Estimated by a model fitted to DFT

hexagonal ZrB₂(101̄1) on tetragonal CoGa₃(111) | ML-predicted r²SCAN+rVV10 | ideal work of separation 2.59 J/m2
NaCl-type NdSb(100) on cubic GaAs(100) | ML-predicted r²SCAN+rVV10 (remark: this method failed a lab check: work of separation) | ideal work of separation 0.97 J/m2